# ML estimates

| formula | space group | system | theory | result |
|---|---|---|---|---|
| Ba3As2 (barium arsenide) | P4_32_12 | - | ML-r²SCAN shifted to the HSE06 gap | direct absorption at 589 nm 15.7 per μm |
| TlCeCu2As2 | P-3m1 | - | ML-r²SCAN | size of the spin polarisation at Fermi level 30.8 % |
| GaY7Cl12 | R-3 | - | ML-r²SCAN+rVV10 | electron density of states mass 3.2 m_e |
| LaFeCuAl5 | Imm2 | - | ML-r²SCAN | interband ε2 (2 eV) 25.0 |
| SrP4O11 | P6_322 | neutral missing oxygen atom, in the oxygen-rich limit | ML-r²SCAN | unrelaxed formation energy 4.33 eV |
| Ta2CB6 | P6/mmm | - | ML-r²SCAN | elastic constant (C44) 196.7 GPa |
| Mg9Sc11Ta2Pd4W5 | P2/c | - | ML-r²SCAN | longitudinal sound speed 4.53 km/s |
| InMg3Si | Cmcm | - | ML-r²SCAN+rVV10 | estimated band gap with spin-orbit coupling 0.00 eV |
| CuZrF7 | Imma | - | ML-r²SCAN shifted to the HSE06 gap | direct absorption at 589 nm 0.0 per μm |
| Zr2PtPd | Amm2 | - | ML-r²SCAN | interband ε2 (1 eV) 40.8 |
| GaPd15Y4 | P4/mmm | - | ML-r²SCAN | cohesive energy 4.82 eV/atom |
| ReVTa2Hf2 | P4/mmm | - | ML-revTPSS | net moment 0.000 μB per atom |
| TlMnF3 (thallium manganese fluoride) | P-1 | - | ML-r²SCAN+rVV10 shifted to the HSE06 gap | birefringence at 589 nm 0.033 |
| Zn2CuPS | P4_2/nmc | - | ML-r²SCAN shifted to the HSE06 gap | refractive index at long wavelengths 2.91 |
| S6H21Cl3N2 | P2_1 | - | ML-r²SCAN+rVV10 | volume 12.3 Å³ per atom |
| GaPt4 | I4/m | - | ML-r²SCAN | Young's modulus 159 GPa |